crystal  symmetry  case  theory  remark  result
RaAgPdF6  P1  -  ML-r²SCAN  without LO-TO splitting  highest phonon wavenumber at q = 0 (without LO–TO splitting) 528 cm^-1
Y3InSc  Pm-3m  In and Y on each other's sites, charge: 0  ML-r²SCAN  -  formation energy of a pair of neighbouring anti-site defects 1.74 eV